monoclinic MnZn2S3 in Cc, monoclinic was studied in ML-r2SCAN+rVV10, where its r2SCAN-BTE orientationally averaged lattice thermal conductivity at room temperature in the isotopically pure limit equals 20.3 W/(m·K).
orthorhombic Gd2Ca2O5 in Cmcm, orthorhombic was studied in ML-DFT (r2SCAN), where its static εr equals 19.5.
monoclinic TiHfO in P2_1/c, monoclinic was studied in ML-DFT (r2SCAN), where its formation energy per atom equals -1.97 eV atom⁻¹.
Within ML-r2SCAN on a learned potential's paths, Mo migration by the vacancy mechanism in SiGe3Mo12 in P-4 (path: the easiest) is found to have an E_mig of 1.90 eV.
amorphous Mo68B32 oxide was studied in ML-r2SCAN+rVV10 (remark: a learned potential made the glass), where its Young's modulus equals 39.3 GPa.
A (011)-oriented surface of monoclinic WLi2O4 in P2/c, monoclinic was studied in ML-DFT (r2SCAN), where its ionisation energy equals 7.15 eV.
Within ML-DFT (r2SCAN), rhombohedral Y2SiSnO6 in R3, rhombohedral (remark: without LO-TO splitting) is found to have a highest phonon wavenumber at q = 0 (without LO–TO splitting) of 770 cm-1.
Within ML-r2SCAN+rVV10, orthorhombic InAl5Ba3Sb8 in Cmce, orthorhombic is found to have a mh* of 0.50 m_0.
triclinic Nb2Se3S in P-1, triclinic was studied in ML-r2SCAN+rVV10, where its predicted band gap equals 0.00 eV.
S vacancy (V_S) diffusion in tetragonal Ba4GeS5 in I4, tetragonal (ion charge: -2, path: the easiest) was studied in ML-r2SCAN+rVV10 on a learned potential's paths, where its E_mig equals 0.95 eV.
Within ML-DFT (r2SCAN), Li2ScZn9 in P4/mbm is found to have a formation energy per atom of -0.19 eV atom⁻¹.
a Rh(111)/polar orthorhombic hafnia-type ZrO2(110) stack was studied in ML-r2SCAN+rVV10 (remark: this method failed a lab check), where its work of separation equals 1.84 J/m².